| Crystal | Symmetry | Method | Effective mass of electrons [m0] |
|---|---|---|---|
| Na2Li2SrBi2 | I-4, No. 82 | ML-r2SCAN+rVV10 | 0.126 |